Estimated by a model fitted to DFT

Task: estimate the ML-predicted r2SCAN+rVV10 result for P6/mmm TaB2(10-11) on Pnnm CuSe2(101).
Answer: interface separation energy 1.65 J m⁻²

Task: estimate the ML-predicted r2SCAN+rVV10 result for RuO2(110) grown on KAs(001) (remark: this method failed a lab check: work of separation).
Answer: interface separation energy 1.11 J m⁻²

Q: What does ML-predicted r2SCAN+rVV10 give for NiAs(10-10) grown on MgWO4(010) (remark: this method failed a lab check: work of separation)?
A: The interface separation energy is 0.28 J m⁻².

Task: estimate the ML-predicted r2SCAN+rVV10 result for ZrN(100) grown on SrMg2As2(0001) (remark: this method failed a lab check: work of separation).
Answer: interface separation energy 0.98 J m⁻²

Task: estimate the ML-predicted r2SCAN+rVV10 result for perovskite CaSnO3(001) grown on CdTe(110).
Answer: interface separation energy 0.56 J m⁻²

Task: estimate the ML-predicted r2SCAN+rVV10 result for ZrW2(110) grown on Rb2S(110) (remark: this method failed a lab check: work of separation).
Answer: interface separation energy 1.32 J m⁻²

Task: estimate the ML-predicted r2SCAN+rVV10 result for R-3m NiBr2(0001) on Fddd Sc2S3(001).
Answer: interface separation energy 0.28 J m⁻²

Q: What does ML-predicted r2SCAN+rVV10 give for AlB2-type YSi2(10-11) grown on Pb2OClF(001) (remark: this method failed a lab check: work of separation)?
A: The interface separation energy is 0.96 J m⁻².

Q: What does ML-predicted r2SCAN+rVV10 give for AuSn(10-11) grown on KO(010) (remark: this method failed a lab check: work of separation)?
A: The interface separation energy is 0.62 J m⁻².

Task: estimate the ML-predicted r2SCAN+rVV10 result for a Sr(111) coating on Nb-terminated 211 MAX-structured Nb2AlC(0001) (remark: this method has passed no lab check, and failed one on pairs that react).
Answer: work of interfacial separation per unit area 2.08 J m⁻²

Task: estimate the ML-predicted r2SCAN+rVV10 result for Ti3AlC2(0001) grown on ilmenite-type CaSnO3(0001) (remark: this method failed a lab check: work of separation).
Answer: interface separation energy 2.9 J m⁻²

Task: estimate the ML-predicted r2SCAN+rVV10 result for I4/mmm ZrH2(101) on R-3m MgAl2Se4(0001) (remark: this method failed a lab check: work of separation).
Answer: interface separation energy 0.3 J m⁻²

Task: estimate the ML-predicted r2SCAN+rVV10 result for P42/mnm MoO2(001) on Pm-3n W(100).
Answer: interface separation energy 4.51 J m⁻²

Q: What does ML-predicted r2SCAN+rVV10 give for Fm-3m YSe(100) on Pm-3m ScPt3(110)?
A: The interface separation energy is 3.01 J m⁻².

Task: estimate the ML-predicted r2SCAN+rVV10 result for TiB2(0001) grown on Ir3Si(101).
Answer: interface separation energy 6.6 J m⁻²

Task: estimate the ML-predicted r2SCAN+rVV10 result for Cmcm Pd3Te2(110) on Pmn21 Ag3PSe4(010) (remark: this method failed a lab check: work of separation).
Answer: interface separation energy 0.83 J m⁻²